Task: estimate the ML-DFT-r2SCAN result for CdCrS4Ti (space group Imma).
Answer: G 26.5 GPa

Task: estimate the ML-DFT-r2SCAN result for NaInO2 (space group R-3m).
Answer: G 62 GPa

Task: estimate the ML-DFT-PBEsol result for N4Ta3Zr (space group Cmmm).
Answer: electron-phonon resistivity at 300 K 18.0 micro-ohm cm

Q: What does ML-r2SCAN+rVV10 with HSE06 band edges give for Bi12SiO20(100) covered by Ta(111) (remark: this method failed a lab check)?
A: The Schottky barrier height for electrons is 0.82 eV.

Q: What does ML-DFT-r2SCAN give for the (010) MnP10RhY8 surface (space group Pc)?
A: The specific surface energy is 1.12 J m-2.

Task: estimate the ML-DFT-r2SCAN result for CoSiYb (space group Pnma).
Answer: bare plasma frequency ωpl 1.87 eV

Q: What does ML-DFT-r2SCAN give for As2O4Sr (space group P42/mbc)?
A: The hole effective mass mp* is 2.68 m₀.

Task: estimate the ML-DFT-HSE06 result for AlBiCu2Se4 (space group I-42m).
Answer: estimated band gap 1.00 eV

Task: estimate the ML-GW (G0W0@r2SCAN) result for Cs6NaO11Rb3Ti3 (space group P1).
Answer: estimated band gap 5.59 eV

Task: estimate the ML-DFT-r2SCAN result for the (310) surface of Y5MgTe4 (space group I4/m).
Answer: work function φ 3.17 eV

Q: What does ML-r2SCAN+rVV10 give for ML SnS contacted by Mo(111)?
A: The Wad (unrelaxed) is 3.86 J m-2.

Q: What does ML-DFT-r2SCAN give for a neutral O monovacancy in AuHoO3 (space group Pnma) (oxygen-rich environment)?
A: The ΔEf is 2.23 eV.